{"formula": "Al5Pd2Ba", "sg": "Immm", "xc": "ML-DFT (r2SCAN)", "interband contribution to ε_2 at 0.5 eV": 40.4}
{"formula": "CsSmW2O8", "sg": "C2/c", "case": "at 300 K", "xc": "ML-DFT (r2SCAN)", "four-phonon percentage of the total scattering rate of heat-carrying phonons": 6.1}
{"formula": "Zn9Mg2Sc3", "sg": "Immm", "xc": "ML-DFT (r2SCAN)", "cohesive energy of the solid [eV atom⁻¹]": 2.33}
{"formula": "Ag2IrSr", "sg": "R-3m", "xc": "ML-DFT (r2SCAN)", "lowest plasmon excitation energy [eV]": 8.2}
{"formula": "SnRhCe", "sg": "P-62m", "xc": "ML-DFT (r2SCAN)", "interband contribution to ε_2 at 1.5 eV": 25.1}
{"formula": "Zn(O2)F2", "sg": "P-1", "xc": "ML-r2SCAN+U+rVV10", "band gap pressure coefficient [meV/GPa]": -23}
{"formula": "Sr3Tl2Cl8", "sg": "C2/m", "xc": "ML-r2SCAN+rVV10", "vibrational contribution to the free energy at 1000 K [meV atom⁻¹]": -521}
{"formula": "NbAs(001)/cubic C(100) stack", "xc": "ML-r2SCAN+rVV10 with HSE06 band edges", "remark": "this method failed a lab check", "Schottky barrier to the valence band [eV]": 1.04}
{"formula": "InF3", "sg": "Cmcm", "case": "S on F's site, in the growth that favours it most", "xc": "ML-r2SCAN with HSE06 band edges", "remark": "further charges may be stable", "E_f(q = -1, E_F = E_VBM) [eV]": 7.22}
{"formula": "Pd(001) bonded to diamond-structured C(001)", "xc": "ML-r2SCAN+rVV10", "interfacial separation [Å]": 1.80}
{"formula": "RuGaCa4O8", "sg": "Amm2", "xc": "ML-DFT (r2SCAN)", "estimated volume deformation potential of the minimum direct band gap [eV]": 0.36}
{"formula": "Mo3W2", "sg": "I4/mmm", "xc": "ML-DFT (r2SCAN)", "elastic constant C33 [GPa]": 510}